Machine-learning estimates, not calculations

At the ML-r²SCAN+rVV10 level, MgO2H2(0001) on Nb2O5(100) shows a work of separation W_sep of 0.49 J m-2.

According to ML-r²SCAN+rVV10, YbPd(110) on LiPb(10-11) has a work of separation W_sep of 1.48 J m-2.

According to ML-r²SCAN+rVV10, K(110)/Na2O(111) (antifluorite type) (remark: this method failed a lab check: a work of adhesion's change between two substrates) has a work of separation W_sep of 0.23 J m-2.

At the ML-r²SCAN+rVV10 level, TbTe(100) on Nb3Al2C(100) shows a work of separation W_sep of 1.71 J m-2.